Estimated by a model fitted to DFT

ML-estimated r2SCAN run on ZrO2 (space group P42/nmc), Ni migration by the interstitial mechanism, tetragonal, charge 0 finished: migration barrier = 1.31 eV